UCuO3Cl [Imma], Va_Cu^{0} defect, under copper-rich conditions by ML-r²SCAN -> E_f 0.37 eV
BaCrO(BO3) [Pnma] by ML-r2SCAN+U and HSE06 -> static ε_r 10.8
ZrAl2SrO6 [P-1] by ML-HSE -> optical dielectric constant 3.06
VScGe [P-62m], Va_V^{0} defect, under vanadium-rich conditions by ML-r²SCAN -> E_f 1.53 eV
interface between a-La0.6Si0.4O1.7 and GaN by ML-r2SCAN with hybrid band edges (remark: a learned potential made the glass; this method failed a lab check) -> CBO (La0.6Si0.4O1.7 relative to GaN) 2.56 eV
GeC (germanium carbide) [P21/m] by ML-r2SCAN+rVV10 -> predicted bandgap 0.06 eV
CeBS3 (cerium thioborate) [Pna21] by ML-r2SCAN+rVV10 -> formation enthalpy -1.53 eV per atom
Ta2Zn3O8 [P-1], Va_O^{0} defect, under oxygen-rich conditions by ML-r²SCAN -> E_f 4.93 eV
Ga6Mn [P21/m], (10-1) surface by ML-r²SCAN -> E_vac − E_F 4.24 eV
interface between a-MgSiO3 and GaN by ML-r2SCAN with hybrid band edges (remark: a learned potential made the glass; this method failed a lab check) -> CBO (MgSiO3 relative to GaN) 3.03 eV
Fe4SiO2 [Cmcm] by ML-r²SCAN -> shear modulus of elasticity 56 GPa
amorphous 54.3ZrO2–15.6Nb2O5–30.1WO3 (mol%) by ML-r2SCAN+rVV10 (remark: a learned potential made the glass) -> formation energy E_f -2.99 eV per atom